Predictions of a model fitted to DFT for known or invented materials.

amorphous Si0.66Ge0.19Y0.15OxNy (N/(N+O) = 0.69) | ML-r2SCAN+rVV10 (remark: a learned potential made the glass) | energy of formation from the elements -1.57 eV per atom
amorphous Te0.57La0.33Zr0.1O1.835 | ML-r2SCAN+rVV10 (remark: a learned potential made the glass) | energy of formation from the elements -2.21 eV per atom
amorphous La0.53Ga0.47O1.5 | ML-r2SCAN+rVV10 (remark: a learned potential made the glass) | energy of formation from the elements -2.97 eV per atom
amorphous Zr49Hf46La5 oxynitride with 88% N | ML-r2SCAN+rVV10 (remark: a learned potential made the glass) | energy of formation from the elements -2.03 eV per atom
amorphous Mo56Si28Ta16 | ML-DFT (r2SCAN) (remark: a learned potential made the glass) | energy of formation from the elements -0.09 eV per atom
amorphous B38Co52Si10 | ML-DFT (r2SCAN) (remark: a learned potential made the glass) | energy of formation from the elements -0.09 eV per atom
amorphous Si0.2Se0.8 | ML-r2SCAN+rVV10 (remark: a learned potential made the glass) | energy of formation from the elements -0.21 eV per atom
amorphous Sb14Sn2Te74Si10 | ML-r2SCAN+rVV10 (remark: a learned potential made the glass) | energy of formation from the elements 0.04 eV per atom
amorphous In0.65Ga0.24Al0.11O1.5 | ML-r2SCAN+rVV10 (remark: a learned potential made the glass) | energy of formation from the elements -1.99 eV per atom
amorphous Zr0.84Bi0.16O1.92 | ML-r2SCAN+rVV10 (remark: a learned potential made the glass) | energy of formation from the elements -3.35 eV per atom
amorphous Si0.62Al0.33Sr0.05OxNy (N/(N+O) = 0.56) | ML-r2SCAN+rVV10 (remark: a learned potential made the glass) | energy of formation from the elements -1.95 eV per atom
amorphous Zr0.5Ta0.31Mg0.19O1.965 | ML-r2SCAN+rVV10 (remark: a learned potential made the glass) | energy of formation from the elements -3.35 eV per atom
amorphous Zr58Mg33Hf9 | ML-DFT (r2SCAN) (remark: a learned potential made the glass) | energy of formation from the elements 0.13 eV per atom
amorphous Co27H15N58 (2.910 g/cm3) | ML-r2SCAN+rVV10 (remark: a learned potential made the glass) | energy of formation from the elements 0.21 eV per atom
amorphous Ta0.52Pb0.31Hf0.17O1.95 | ML-r2SCAN+rVV10 (remark: a learned potential made the glass) | energy of formation from the elements -2.82 eV per atom
amorphous Co14Ni58Ta28 | ML-DFT (r2SCAN) (remark: a learned potential made the glass) | energy of formation from the elements -0.10 eV per atom